Machine-learning estimates, not calculations

formula; symmetry; system; method; remark; result
bixbyite In₂O₃; Ia3̄; defect pair of a La-on-In substitution and a Sc-on-In substitution; ML-predicted HSE06; shallow levels aren't counted; (0/+1) level relative to the valence band maximum 0.51 eV
hexagonal La₂O₃; P3̄m1; defect pair of a Mg-on-La substitution and a Mg-on-La substitution; estimated HSE06; shallow levels aren't counted; (−2/0) level relative to the valence band maximum 1.11 eV